Crystal	Symmetry	Functional	High-frequency dielectric constant ε_∞
Y3Ho3CrO12	P212121	ML-r²SCAN	4.91
Ca9SiSb2N2	I41/amd	ML-r²SCAN	10.0